ML-DFT-r2SCAN predicts that rubidium aluminate [P4$_1$2$_1$2] (at 300 kelvin) has a lattice thermal conductivity in 100 nm grains of 2.1 W/(m K). ML-DFT-r2SCAN predicts that Pt3Sn7O20 [Cmmm] (at 300 K) has a lattice thermal conductivity in 100 nm grains of 15 W/(m K). ML-DFT-r2SCAN gives sodium monophosphide [P2$_1$2$_1$2$_1$] (at 300 kelvin) a lattice thermal conductivity in 100 nm grains of 1.0 W/(m K). ML-r2SCAN+rVV10 gives GaSm$_4$SbS$_9$ [Aea2] (at 300 kelvin) a lattice thermal conductivity in 100 nm grains of 1.0 W/(m K). ML-DFT-r2SCAN predicts that LaMgAlSe4 [Imma] (at 300 K) has a lattice thermal conductivity in 100 nm grains of 1.5 W/(m K). ML-DFT-r2SCAN gives BaNiS$_2$O$_6$ [C2/c] (at 300 kelvin) a lattice thermal conductivity in 100 nm grains of 1.2 W/(m K). ML-DFT-r2SCAN predicts that CaLiAs [P-3] (at 300 kelvin) has a lattice thermal conductivity in 100 nm grains of 2.8 W/(m K). ML-DFT-r2SCAN predicts that Y$_4$SrSi$_3$O$_{13}$ [P6$_3$] (at 300 kelvin) has a lattice thermal conductivity in 100 nm grains of 1.4 W/(m K). ML-r2SCAN+rVV10 predicts that Eu$_7$BaTe$_7$Se [Fm-3m] (at 300 kelvin) has a lattice thermal conductivity in 100 nm grains of 3.2 W/(m K). ML-r2SCAN+U predicts that Mn$_2$Tm$_2$O$_7$ [Fd-3m] (at 300 kelvin) has a lattice thermal conductivity in 100 nm grains of 3.0 W/(m K). ML-DFT-r2SCAN predicts that MnAl$_2$Ca$_2$O$_7$ [P2$_1$] (at 300 kelvin) has a lattice thermal conductivity in 100 nm grains of 2.2 W/(m K). ML-DFT-r2SCAN gives BaGeB2Te6 [P1] (at 300 K) a lattice thermal conductivity in 100 nm grains of 0.7 W/(m K). ML-DFT-r2SCAN predicts that TiYO$_3$F [C2/m] (at 300 kelvin) has a lattice thermal conductivity in 100 nm grains of 3.2 W/(m K). ML-DFT-r2SCAN gives cadmium diphosphate [P-1] (at 300 kelvin) a lattice thermal conductivity in 100 nm grains of 1.4 W/(m K). ML-r2SCAN+rVV10 predicts that Ba3SrS4 [Cmmm] (at 300 K) has a lattice thermal conductivity in 100 nm grains of 2.7 W/(m K). ML-r2SCAN+U predicts that CuLaGeO$_6$ [C2] (at 300 kelvin) has a lattice thermal conductivity in 100 nm grains of 5 W/(m K). ML-DFT-r2SCAN predicts that Zn$_3$Tl$_2$Rb$_3$KS$_6$ [C2] (at 300 kelvin) has a lattice thermal conductivity in 100 nm grains of 0.4 W/(m K). ML-r2SCAN+rVV10 predicts that ErKS$_2$ [R-3m] (at 300 kelvin) has a lattice thermal conductivity in 100 nm grains of 3.8 W/(m K). ML-DFT-r2SCAN predicts that CsLa3Sc6S9O5 [P-1] (at 300 K) has a lattice thermal conductivity in 100 nm grains of 1.8 W/(m K). ML-r2SCAN+rVV10 predicts that FrOH$_2$Cl [Pmma] (at 300 kelvin) has a lattice thermal conductivity in 100 nm grains of 0.9 W/(m K). ML-DFT-r2SCAN gives AgThF5 [C2/c] (at 300 K) a lattice thermal conductivity in 100 nm grains of 1.2 W/(m K). ML-r2SCAN+U gives Y2Pd2O7 [Fd-3m] (at 300 K) a lattice thermal conductivity in 100 nm grains of 7 W/(m K). ML-r2SCAN+rVV10 predicts that ErLiBr$_4$ [P2/c] (at 300 kelvin) has a lattice thermal conductivity in 100 nm grains of 0.7 W/(m K). ML-r2SCAN+rVV10 gives WSeO [P-6m2] (at 300 kelvin) a lattice thermal conductivity in 100 nm grains of 27 W/(m K). ML-DFT-r2SCAN predicts that SrSiOSe2 [P212121] (at 300 K) has a lattice thermal conductivity in 100 nm grains of 0.9 W/(m K). ML-r2SCAN+rVV10 predicts that CuNaO [Cmcm] (at 300 kelvin) has a lattice thermal conductivity in 100 nm grains of 5 W/(m K). ML-DFT-r2SCAN predicts that InSb$_2$P$_3$O$_{14}$ [Pna2$_1$] (at 300 kelvin) has a lattice thermal conductivity in 100 nm grains of 1.6 W/(m K). ML-r2SCAN+rVV10 predicts that Ga$_2$TeS$_2$ [I4$_1$md] (at 300 kelvin) has a lattice thermal conductivity in 100 nm grains of 2.1 W/(m K). ML-DFT-r2SCAN gives AlY$_3$P$_2$N$_6$O$_2$ [Pna2$_1$] (at 300 kelvin) a lattice thermal conductivity in 100 nm grains of 2.5 W/(m K). ML-DFT-r2SCAN predicts that FeAg$_2$SiSe$_4$ [R3m] (at 300 kelvin) has a lattice thermal conductivity in 100 nm grains of 0.5 W/(m K). ML-r2SCAN+rVV10 predicts that Ba$_3$Cs$_3$AsP$_5$ [C222] (at 300 kelvin) has a lattice thermal conductivity in 100 nm grains of 0.5 W/(m K). ML-DFT-r2SCAN predicts that CuLi$_2$PO$_4$ [Pmn2$_1$] (at 300 kelvin) has a lattice thermal conductivity in 100 nm grains of 3.6 W/(m K).